# Estimates from a network trained on simulations

With an ML model of the study of adsorption in HSE06 (starting from r2SCAN's structures), we obtain for the (10-110) face of BaPtAl2 (#166) a hybrid-DFT (HSE06) adsorption energy for *H of -0.56 eV. Calculations on the (010) face of Tm2NiTiO6 (#14) with ML-RPBE yield a ΔE_H (RPBE) of -0.44 eV. Calculations on the (100) face of ScNi2 (#227) with an ML model of the study of adsorption in HSE06+D4 (starting from r2SCAN's structures) yield a HSE06+D4 adsorption energy of fluorine of -2.73 eV. With ML-RPBE, we obtain for the (11-20) surface of Fe3AlSb (P-6m2) a DFT-RPBE HCOO adsorption energy of -1.72 eV. With an ML model of the study of adsorption in HSE06 (starting from r2SCAN+rVV10's structures), we obtain for the (0001) surface of Ge3Se4 (R-3m) a ΔE_ads(CO) at the HSE06 level of 0.01 eV. With ML-BEEF-vdW, on RPBE's structures, we obtain for the (20-1) surface of Ca3In2Si4 (C2/m) an O adsorption energy (BEEF-vdW) of -1.41 eV. Calculations on the (112) face of Np3AuB4 (#71) with an ML model of the study of adsorption in HSE06 (starting from r2SCAN's structures) yield a hybrid-DFT (HSE06) adsorption energy for *O of -2.26 eV. Calculations on the (10-1) face of Ba6AsP2N (#14) with ML-RPBE yield a ΔE_O (RPBE) of -0.65 eV. Calculations on the (001) face of Ti4WN4 (#87) with an ML model of the study of adsorption in HSE06 (starting from r2SCAN's structures) yield a ΔE_ads(CO) at the HSE06 level of -2.36 eV. With ML-RPBE, we obtain for the (10-10) face of Ti2GeN (#194) a ΔE_H (RPBE) of 0.14 eV. With ML-RPBE, we obtain for the (110) face of TiPt2Ge (#123) a ΔE_H (RPBE) of -0.18 eV. Calculations on the (111) face of YbNi4Au (#216) with ML-RPBE yield a DFT-RPBE COOH adsorption energy of -1.27 eV. Calculations on the (11-1) face of CoGaB (#13) with ML-RPBE yield a ΔE_C (RPBE) of 2.70 eV. Calculations on the (010) face of Hf7Sb35Te12 (#65) with ML-RPBE yield a ΔE_H (RPBE) of 0.12 eV. Calculations on the (001) surface of Ta7Se4 (P21212) with ML-RPBE yield a DFT-RPBE OOH adsorption energy of 3.63 eV. Calculations on the (114) surface of AuIn3Sb2Te2 (P-4m2) with an ML model of the study of adsorption in HSE06 (starting from r2SCAN's structures) yield a ΔE_ads(CO) at the HSE06 level of -0.26 eV.